Properties predicted by machine learning for possibly hypothetical materials (not calculations):

[ML-r2SCANh] Na3CaZnSi2As5 in #2: ion-clamped dielectric constant = 7.61
[ML-HSE06, on the structure from r2SCAN+U] Ba2Ga8CuPtO16 in #1: ion-clamped dielectric constant = 3.45
[ML-HSE] RbAu(SeO4)2 in #164: ion-clamped dielectric constant = 3.00
[ML-r²SCAN] CaGd2O4 in C2/m: ion-clamped dielectric constant = 3.94
[ML-r²SCAN] BeAl2SnP4 in I-42m: electronic part of the relative permittivity at the r²SCAN level = 8.6
[ML-r²SCAN] Ca3CoN3 in #63: electronic part of the relative permittivity at the r²SCAN level = 7.65
[ML-r²SCAN] Rb4Ce3PuS8 in R-3m: electronic part of the relative permittivity at the r²SCAN level = 4.64
[ML-PBEsol+U] Y18HfMo5O36 in #147: ion-clamped dielectric constant = 4.61
[ML-r²SCAN] CdAl4Sb4S in #82: electronic part of the relative permittivity at the r²SCAN level = 9.7
[ML-HSE06+D3] Sb2OSeS in #12: ion-clamped dielectric constant = 9.2
[ML-HSE] Y3ScS6 in #206: ion-clamped dielectric constant = 5.41
[ML-r2SCAN and HSE06] Ca3Gd3Mg3TlO12 in #1: ion-clamped dielectric constant = 3.83